Estimates, from a fitted model

Columns: ML-estimated bandgap [electron volts]; ML-estimated atomic volume Ω [Å³/atom]; ML-estimated volume modulus [GPa]
Cr0.3Fe0.7PS 0.11 13.76 140
SrCo2O4 1.36 11.84 130
Cs5Sb(PtSe3)4 1.29 31.1 19
K3Ta2As0.75Sb0.25S11 2.16 25.1 19
Br0.85I0.15F5 (Cmc21) 3.99 15.58 12
GaNdSSeTe 1.64 26.9 46
RbK2Bi 0.35 41.2 15
Ti4Pb2Se9N2 0.52 21.6 46
TiInNaO4 3.80 11.89 130
Zn0.9099Cd0.09O 2.97 12.37 140
RbCeSe1.96S0.04 (R-3m) 2.33 33.0 35
NaBi3Br2O4 2.82 19.42 48
DyV0.95Fe0.05O4 3.35 13.37 130
S2N2O9 3.44 13.63 14
Rb3Bi2Br6Cl3 (P-3m1) 2.59 35.5 14
Gd4AlSbS9 2.32 22.2 64
Zn0.3Mg0.7Cd2Hg2Te5 0.90 32.9 40
Dy2Ir2S7 1.35 18.51 110
K5GeP3 1.44 29.9 21
Cr0.37Fe0.63HoO3 1.89 11.24 180
In4S4Si 1.71 25.3 25
AlAs0.87P0.13 2.15 22.3 76
Rb2BaTa2S11 2.21 26.7 20
Ag0.881Ga4.9896Ho0.5544Se7.575 1.98 24.7 43